# Learned estimates of DFT results for known or invented materials (not calculations)

[ML-r2SCAN+U+rVV10] trigonal ScMn2AgPtCl12 (space group P-31c, No. 163): formation enthalpy = -1.38 eV/atom
[ML-r²SCAN] tetragonal La21Y7Mg6In33 (space group P4/mmm, No. 123): shear modulus G = 28.6 GPa
[ML-r²SCAN] Ti (space group P63/mmc), dilute Fe solute: heat of solution with respect to the pure elemental solute = 0.63 eV
[ML-r²SCAN] ScB12 on AlSb(001): interface energy = 1.34 J m⁻²
[ML-r2SCAN+rVV10] amorphous P66Nb34 oxide (remark: a learned potential made the glass): formation energy relative to the pure elements = -2.44 eV/atom
[ML-r²SCAN] trigonal Li2Sr3Mg2Bi4 (space group P-3m1, No. 164): ε_∞ = 10.0
[ML-r²SCAN] hexagonal Hf5Sb3N (space group P63/mcm, No. 193): bulk modulus B = 137 GPa
[ML-r²SCAN] cubic LaZn2(111) surface (space group Fd-3m, No. 227): work function = 2.61 eV
[ML-HSE06] orthorhombic ScCuC2N4 (space group Cmcm, No. 63): predicted energy gap = 2.77 eV
[ML-r2SCAN+rVV10] trigonal La2O3 (0001)/orthorhombic Bi2Al4O9 (100) interface, coincidence cell 2 (remark: this method failed a lab check): W_sep = 0.55 J m⁻²
[ML-r2SCAN+rVV10] amorphous Fe0.63Si0.23C0.14 alloy (ρ = 3.109 g/cm³) (remark: a learned potential made the glass): Young's modulus (Y) = 314 GPa
[an ML model of the study of a defect (r2SCAN+rVV10, against HSE06's band edges)] LiHoS2 (space group Fd-3m), P on S's site (remark: further charges may be stable): E_f(defect) at E_F = (E_V + E_C)/2 for the most favorable chemical potentials = 1.41 eV
[ML-r²SCAN] amorphous silicon zirconium boron oxynitride (Zr/(Si+Zr+B) = 0.2, B/(Si+Zr+B) = 0.13, N/(N+O) = 0.41) (remark: a learned potential made the glass): static relative permittivity = 8.3
[ML-r2SCAN+rVV10 with HSE06 band edges] Pb(001) on ZnWO4(010) (wolframite structure): n-type barrier height = 0.48 eV
[ML-r²SCAN] GdAl3C3 (space group P63/mmc): ε_∞ = 11.4
[ML-r²SCAN] amorphous Si49Hf37Co14 oxynitride with 50% N (remark: a learned potential made the glass): static relative permittivity = 13.3